Surrogate-model predictions

We ran ML-r2SCAN+rVV10 on a TaP(101) [I41md]/Na2O(111) [Fm-3m] junction (remark: this method failed a lab check: work of separation) and found that its work of separation is 0.46 J/m². We ran ML-r2SCAN+rVV10 on a MgTe2(110) [Pa-3]/CaIn2P2(0001) [P63/mmc] junction and found that its work of separation is 1.17 J/m². We ran ML-r2SCAN+rVV10 on a BaMoO3(100) [Pm-3m]/ZrTe(11-20) [P-6m2] junction and found that its work of separation is 1.65 J/m². We ran ML-r2SCAN+rVV10 on a NbC(100) [Fm-3m]/SnF4(001) [I4/mmm] junction (remark: this method failed a lab check: work of separation) and found that its work of separation is 0.79 J/m².